Estimates, from a fitted model

For each compound: ML-estimated band gap [eV]; ML-estimated energy of formation [eV/atom]; ML-estimated linear thermal expansion coefficient [10⁻⁶/K]
AlP0.5N0.5 is 2.34 -1.1 4.2
CeErO3 is 2.95 -3.9 9.5
CdTe0.05S0.95 is 2.29 -0.76 3.7
Ca8Hg3SO10 is 3.01 -2.5 12.6
Ge0.25Sn0.75Se2 is 1.70 -0.40 11.6
BN0.75P0.25 is 3.37 -1.0 3.3
Bi2Se1.22Te1.78 is 0.25 -0.21 15.0
K6CaV4Cr2O20 is 2.41 -2.4 23.1
Nd3GeO6Cl [Pnma] is 4.85 -3.2 10.0
Hf0.6W0.4S2 [P-6m2] is 0.98 -1.3 9.4
Ag1.6Na0.4O is 1.68 -0.50 17.5
Na3Lu5SO8 is 4.67 -3.2 13.8
CaCu1.8Ag0.2S2 is 2.44 -1.1 15.3
Tl3PS3 is 2.02 -0.39 23.7
Sr3.85Ca0.15Sn2Se9 is 1.77 -1.4 14.7
KRb2BiCl6 is 3.28 -1.7 31.6
NaSb5S8 is 1.60 -0.41 19.6
orthorhombic K0.08CsCu0.92S [No. 63] is 2.46 -0.9 27.5
TlHoO2 is 2.66 -2.6 12.8
Ba2GaNbO6 is 3.68 -3.0 9.6
Bi1.29Sb0.71O3 is 2.81 -1.3 12.1
Tl3.85Ag0.15S3 is 1.22 -0.30 20.8
AgAlGeS4 is 3.08 -0.73 8.1
YVS2O8 is 2.78 -2.3 12.7